Output of a DFT surrogate for materials that may not exist (not simulated directly)

NbS2 contact to monolayer WSi2N4 by ML-r²SCAN+rVV10 with HSE06 band edges (remark: this method failed a lab check) -> electron barrier 2.39 eV
GdAlNiPt3O9 in #6 by ML-r2SCAN -> mean linear thermal expansion at 300 K 5.6 ppm/K
GaAs0.0625P0.9375/ZnSe on Ge(001) by ML-HSE06 + SOC (remark: this method failed a lab check) -> electron barrier from the first layer into the second 0.08 eV
Hf9Al2V3Bi10 in #216 by ML-r2SCAN -> plasma frequency 1.49 eV
MoRh3/BAs(001) metal-semiconductor junction by ML-r2SCAN -> interface energy 0.93 J/m²
melt-quenched amorphous 78ZrO2–22WO3 (mol%) by ML-r²SCAN+rVV10 (remark: a learned potential made the glass) -> formation energy -3.26 eV/atom
GaBr3 in C2/m by ML-r2SCAN -> electronic permittivity by r2SCAN 3.39
Sr3AlP3 in Cmce, N on P's site, in the growth that favours it most by ML-r²SCAN+rVV10 with HSE06 band edges (remark: further charges may be stable) -> formation energy with Fermi level in mid gap 1.16 eV
amorphous Ir84Te10Zr6 oxide by ML-r²SCAN with HSE06's shift (remark: a learned potential made the glass; this method failed a lab check) -> estimated Tauc gap 3.59 eV
Gd2SeBr2 in #166 by ML-r²SCAN+rVV10 -> bulk modulus 29.4 GPa
SrScZrN3 in Cc by ML-r2SCAN -> estimated band gap 1.56 eV
Ru(0001) on a Ni2Si(101) substrate by ML-r²SCAN+rVV10 (remark: this method failed a lab check) -> work of separation 4.61 J/m²
CuZn2V2O8 in #2 by ML-r2SCAN -> bulk modulus 95 GPa
Sc4NiTe in #25, neutral scandium vacancy defect, Sc-rich by ML-r²SCAN+rVV10 -> defect formation energy 1.64 eV
CaSi/GaSb(001) metal-semiconductor junction by ML-r2SCAN -> interface energy -0.28 J/m²
monolayer arsenene on Au(110) by ML-r²SCAN+rVV10 with HSE06 band edges (remark: this method failed a lab check) -> electron barrier 0.65 eV
Ge8C7 in P63mc by ML-HSE06 with spin-orbit coupling -> estimated band gap 1.43 eV
AlZn4Ga7Sn4N16 in #3 by ML-HSE06 -> estimated band gap 2.14 eV
MnC6O2N6H8 in C2/m, H vacancy by ML-r²SCAN with HSE06 band edges (remark: further charges may be stable) -> transition level above valence band (0/-1) 2.52 eV
Cr2PdRh4Au in P4/mmm by ML-r2SCAN -> plasma frequency 4.60 eV
Ta10Fe18Ni12B2C3 in #166 by ML-r2SCAN -> plasma frequency 1.58 eV
Ba2InPd3As4 in P-4m2 by ML-r2SCAN -> energy of formation -0.82 eV per atom
Cs6Si2H2Cl3F9 in #148 by ML-r²SCAN+rVV10 (remark: without LO-TO splitting) -> top optical phonon 1548 cm⁻¹
Ca2BeAl in C2/m by ML-r²SCAN+rVV10 -> bulk modulus 31.4 GPa